Wherever a method is named below, the value is a machine-learned estimate of what it would give, not a calculation or measurement. Some random noise has been added.

The surrogate HSE06 functional places the binding energy (positive if they attract) (between neutral defects) for S on O's site next to interstitial Mo in cubic Y2O3 (Ia-3) at 0.6 eV.
The table lists the surrogate r2SCAN segregation energy (final minus initial energy as the dopant leaves the semiconductor interior for the best interface site) for an interface between SrGe (relaxed from COD 2311053) and Si(110) containing S at an interstitial site (remark: an idealized interface) as about -4.60 eV.
If you need the relaxed work of separation for the Pt(001)/NaTaO3(120) stack with 2.7 atoms/nm² of C between the layers (remark: this method failed a lab check: a work of adhesion's change between two substrates), surrogate r²SCAN+rVV10 gives 0.7 J/m2.
Surrogate HSE06 predicts the binding energy (> 0 is attractive) for neutral pair from neutral constituents for a defect pair of an arsenic-for-cerium substitution and a nitrogen-for-oxygen substitution in ceria (cerium dioxide) to be 2.7 eV.
Going by surrogate HSE06, the binding energy (positive if they attract) (between neutral defects) for the vacancy-phosphorus pair ($\mathrm{V_{Si}}$–$\mathrm{P_{Si}}$) in hafnon (hafnium silicate) should be about 3.7 eV.
Going by surrogate r2SCAN, the segregation energy (dopant energy at the best interface site minus that inside the semiconductor) for one Al atom in an interstitial position at an interface site in the Ti (hcp)/Si(001) stack (remark: an idealized interface) should be -2.7 eV.
For a system consisting of the complex formed when B at an interstitial site joins a monovacancy with three Ga substituted in its first shell in diamond cubic Si (remark: all defects neutral), the surrogate HSE06 interstitial-to-cluster binding energy is 4.2 eV.
The table lists the surrogate r2SCAN interfacial work of separation for the TiN(001)/Pd2Si(11-21) boundary decorated with 5.6e14 atoms/cm² of S (remark: not checked against measurements) as about 0.78 J/m2.
